Y12Sc4TiSe4S15 [P2/m], (10-3) surface | ML-r2SCAN+rVV10 | E$_{vac}$ − E$_{F}$ 2.6 eV
Rh$_{4}$Pd$_{3}$ [No. 139], (107) surface | ML-r2SCAN | E$_{vac}$ − E$_{F}$ 5.0 eV
Ta2CTe2 [P-3m1], (0001) surface | ML-r2SCAN | E$_{vac}$ − E$_{F}$ 4.4 eV
Hf$_{2}$TcIn [No. 123], (111) surface | ML-r2SCAN | E$_{vac}$ − E$_{F}$ 4.3 eV
Ta5B3N3 [C2/m], (13-3) surface | ML-r2SCAN | E$_{vac}$ − E$_{F}$ 3.6 eV
Ti$_{6}$Zn$_{6}$Cu$_{2}$Pt$_{8}$Au$_{3}$ [No. 160], (11-23) surface | ML-r2SCAN | E$_{vac}$ − E$_{F}$ 4.5 eV
MoFe2Au4 [Immm], (121) surface | ML-r2SCAN | E$_{vac}$ − E$_{F}$ 4.8 eV
H$_{2}$Pt$_{3}$ [No. 143], (10-11) surface | ML-r2SCAN | E$_{vac}$ − E$_{F}$ 5.4 eV